Approximate values from a learned model for materials that may not exist (not simulated directly)

| compound | space group | theory | predicted E_gap [eV] |
|---|---|---|---|
| AgCuHgZnI6 | C2, monoclinic | ML-DD-r2SCANH with spin-orbit coupling | 2.5 |
| dicalcium pyrophosphate | C2/m, monoclinic | ML-PBE0 | 7.9 |
| thallium chromium chloride (Tl3Cr2Cl7) | I4/mmm, tetragonal | ML-DFT-HSE06 | 0.0 |
| Li2Mg22N7Cl25 | P4/mmm | ML-DFT-HSE06 | 4.6 |
| La4Ga6O15 | Ima2 | ML-DFT-HSE06 | 4.8 |
| bismuth cobalt hafnium oxide (BiCoHfO5) | C2/c, monoclinic | ML-DFT-HSE06 | 2.7 |
| strontium lutetium oxide | Cmcm, orthorhombic | ML-PBE0 | 5.4 |
| CoWO3(BO3) | P-3, trigonal | ML-DFT-HSE06 | 3.2 |
| CdB2O2(OH)4 | C2/c, monoclinic | ML-DFT-HSE06 | 5.9 |
| NaAlS4O14 | P2_1/c, monoclinic | ML-DFT-HSE06 | 7.7 |
| B20H20F4P8O10 | P-1, triclinic | ML-DFT-HSE06 | 5.0 |
| strontium palladium telluride (Sr3PdTe2) | C2/m, monoclinic | ML-DFT-HSE06 | 1.3 |
| Ba4Sb4Se11 | Pnnm | ML-G0W0 with spin-orbit coupling | 1.7 |
| potassium gallium aluminum oxide (K8GaAl7O16) | P-3m1, trigonal | ML-DFT-HSE06 | 5.0 |
| CdGe(PO4)2 | C2/m, monoclinic | ML-DFT-HSE06 | 5.2 |
| K2AgI3 | Cc | ML-DFT-HSE06 | 3.9 |
| barium tin phosphide (Ba2SnP2) | P2_1/c, monoclinic | ML-DFT-HSE06 | 0.9 |
| Th2SrIrO6 | P21/c | ML-DFT-HSE06 | 2.6 |
| cesium sodium vanadium selenide (CsNa2VSe4) | I-42m, tetragonal | ML-DFT-HSE06 | 2.0 |
| strontium calcium iron oxide (SrCa3Fe2O2) | P4/mmm, tetragonal | ML-DFT-HSE06 | 0.0 |
| PbCMgSnO6 | R3m, rhombohedral | ML-DFT-HSE06 | 4.2 |
| BiMg2TaO6 | R3 | an ML model of an optimally tuned hybrid with spin-orbit coupling | 4.5 |
| NiSn3GePdCl12 | P6_3, hexagonal | ML-DFT-HSE06 | 2.3 |
| indium aluminum oxide (In5Al7O18) | P222_1, orthorhombic | ML-DFT-HSE06 | 4.3 |